Estimates from a network trained on simulations for materials that may not exist

AlP₀.₈₁₂₅As₀.₁₈₇₅/Al₀.₃₁₂₅In₀.₆₈₇₅Sb heterojunction on GaP(001) by ML-HSE06+SOC (remark: this method failed a lab check) => VBM of the first layer relative to the second layer -2.19 eV
Cd₀.₆₈₇₅Zn₀.₃₁₂₅Se/Al₀.₆₈₇₅Ga₀.₃₁₂₅As₀.₅Sb₀.₅ heterojunction on InP(110) by ML-HSE06+SOC (remark: this method failed a lab check) => VBM of the first layer relative to the second layer -1.02 eV